Ni$_2$MnGeO$_6$ (Pna2$_1$) by ML-r²SCAN+U (remark: without LO-TO splitting) → highest-frequency Γ mode without LO–TO splitting 759 1/cm
Na2MnS2 (Cmc21) by ML-r2SCAN (remark: without LO-TO splitting) → highest-frequency Γ mode without LO–TO splitting 323 1/cm
BaZn$_3$Hg$_3$S$_{15}$ (C2/c) by ML-r²SCAN+rVV10 (remark: without LO-TO splitting) → highest-frequency Γ mode without LO–TO splitting 492 1/cm
LaScAu2Ga2 (P-3m1) by ML-r2SCAN (remark: without LO-TO splitting) → highest-frequency Γ mode without LO–TO splitting 226 1/cm
La$_2$TiNbO$_3$N$_3$ (R3) by ML-r2SCAN (remark: without LO-TO splitting) → highest-frequency Γ mode without LO–TO splitting 852 1/cm
Zn$_2$Sn$_2$As$_3$P (C2) by ML-r2SCAN (remark: without LO-TO splitting) → highest-frequency Γ mode without LO–TO splitting 320 1/cm
Zn$_2$Sn$_2$NP$_3$ (C2) by ML-r2SCAN (remark: without LO-TO splitting) → highest-frequency Γ mode without LO–TO splitting 498 1/cm
BaPdZn (F$\bar{4}$3m) by ML-r²SCAN+rVV10 (remark: without LO-TO splitting) → highest-frequency Γ mode without LO–TO splitting 144 1/cm
HgBe3O4 (Pna21) by ML-r²SCANh (remark: without LO-TO splitting) → highest-frequency Γ mode without LO–TO splitting 895 1/cm
Pb$_2$BiSbO$_6$ (C2/c) by ML-r²SCANh (remark: without LO-TO splitting) → highest-frequency Γ mode without LO–TO splitting 681 1/cm
Y$_3$NbPH$_3$O$_{11}$ (P2$_1$/m) by ML-r2SCAN (remark: without LO-TO splitting) → highest-frequency Γ mode without LO–TO splitting 3445 1/cm
BeGa2O4 (Pnma) by ML-r2SCAN (remark: without LO-TO splitting) → highest-frequency Γ mode without LO–TO splitting 939 1/cm